Machine-learning estimates, not calculations

{"compound": "hexagonal ruthenium (10-10) on a δ-NbN (100) substrate", "method": "ML-estimated r²SCAN+rVV10", "work per unit area to separate the interface into two free surfaces [J m-2]": 3.78}
{"compound": "hexagonal hafnium diboride (11-20) on a cubic scandium monosulfide (100) substrate", "method": "ML-estimated r²SCAN+rVV10", "work per unit area to separate the interface into two free surfaces [J m-2]": 2.26}
{"compound": "tetragonal zirconium monosulfide (001) on an orthorhombic bismuth indate (110) substrate", "method": "ML-estimated r²SCAN+rVV10", "remark": "this method failed a lab check: work of separation", "work per unit area to separate the interface into two free surfaces [J m-2]": 0.87}
{"compound": "trigonal dititanium oxide (01-11) on a hexagonal cobalt (10-11) substrate", "method": "ML-estimated r²SCAN+rVV10", "work per unit area to separate the interface into two free surfaces [J m-2]": 4.16}